Surrogate-model predictions

Hf-site W neighboring O-site P in baddeleyite-type HfO$_{2}$ was studied in ML-predicted HSE06 (remark: shallow levels aren't counted), where its transition level above valence band (-1/-2) equals 5.03 eV.
Al-site Sb neighboring Al-site Ga in theta-Al$_{2}$O$_{3}$ was studied in ML-HSE06 (remark: shallow levels aren't counted), where its transition level above valence band (+2/0) equals 3.76 eV.